Rough figures, taken from calculations and perturbed at random.

Approximate r2SCAN+rVV10 unrelaxed work of separation for the WSi2 (110)–monolayer GeSe interface: 1.5 J/m².
According to approximate DFT-r2SCAN, the unrelaxed work of separation for the a-HfSiO4–crystalline TaWN2 interface (remark: a learned potential made the glass) equals about 0.6 J/m².
In this work, the unrelaxed work of separation for the Pd (111)–monolayer α-In2Se3 (tetrahedral In down) interface at the approximate r2SCAN+rVV10 level is 1.06 J/m².
For the a-HfO2–largely disordered Pb interface, interfacial oxygen 7 nm⁻² (remark: a learned potential made the glass), approximate DFT-r2SCAN gives the unrelaxed work of separation as 2.9 J/m².
Density functional theory with approximate r2SCAN+rVV10 puts the unrelaxed work of separation for monolayer ZrSe2 on HfTe2 at about 0.07 J/m².
What does approximate r2SCAN+rVV10 give for the unrelaxed work of separation of the NiAl (110)–monolayer TiS3 interface? 0.85 J/m².
Entry for the a-HfSiO4–Ba3Ti interface (remark: a learned potential made the glass): approximate DFT-r2SCAN unrelaxed work of separation = about 2.4 J/m².
For the Nb2CS2–monolayer SnS interface, the unrelaxed work of separation at the approximate r2SCAN+rVV10 level of theory is about 0.4 J/m².
The value we adopt for the approximate r2SCAN+rVV10 unrelaxed work of separation of the Ru (0001)–monolayer SnS interface (remark: the sheet didn't stay whole) is 3.21 J/m².
Method: approximate DFT-r2SCAN; property: unrelaxed work of separation; structure: the a-ZrO2–largely disordered Cd3Ir interface, interfacial oxygen 4.5 nm⁻² (remark: a learned potential made the glass); value: about 3.53 J/m².
The short answer is that the approximate r2SCAN+rVV10 unrelaxed work of separation for monolayer InSe on In(101) is about 0.14 J/m².
Approximate DFT-r2SCAN | the a-Al2O3–crystalline W3Ru interface (remark: a learned potential made the glass) | unrelaxed work of separation | 1.99 J/m²
Based on approximate DFT-r2SCAN, the unrelaxed work of separation for the a-HfO2–Ba3Co interface (remark: a learned potential made the glass) is estimated at about 2.58 J/m².
[approximate DFT-r2SCAN] The unrelaxed work of separation for the a-Al2O3–crystalline Al3Hf interface, interfacial oxygen 2 nm⁻² (remark: a learned potential made the glass) is about 2.6 J/m².
Applied to the Fe (110)–monolayer h-BN interface, approximate r2SCAN+rVV10 gives the unrelaxed work of separation as about 1.4 J/m².
